Predictions of a model fitted to DFT:

Q: What does ML-BEEF-vdW, on RPBE's structures give for the (112) surface of Be2Si8C9 in P-4m2?
A: The BEEF-vdW hydrogen adsorption energy E_ads is -1.05 eV.

Q: What does an ML model of the study of adsorption in HSE06+D4 (starting from r²SCAN's structures) give for the (11-20) surface of YGa3Al2 in P6/mmm?
A: The HSE06+D4 adsorption energy of hydrogen is -0.21 eV.

Task: estimate the ML model of the study of adsorption in HSE06+D4 (starting from r²SCAN's structures) result for O₅W₄ (2 0 1) in P4₂/nmc, no. 137.
Answer: HSE06+D4 adsorption energy of hydrogen -1.04 eV

Task: estimate the ML-RPBE result for As₂BaCo₂ (0 0 1) in I4/mmm, no. 139.
Answer: H adsorption energy (RPBE) 0.08 eV

Q: What does ML-RPBE give for Cd₄Hf₆N₃Sn₂ (112̄2) in P6̄m2, no. 187?
A: The O adsorption energy (RPBE) is -2.02 eV.

Q: What does ML-RPBE give for the (110) surface of CoRuZr2 in Fm-3m?
A: The H adsorption energy (RPBE) is -0.82 eV.

Q: What does ML-RPBE give for AlGeNd (112̄0) in P6₃/mmc, no. 194?
A: The O adsorption energy (RPBE) is -1.90 eV.

Q: What does ML-DFT-r2SCAN give for the (001) surface of Pt5InP in P4/mmm?
A: The OOH adsorption energy using the regularized-restored SCAN (r²SCAN) functional is 3.21 eV.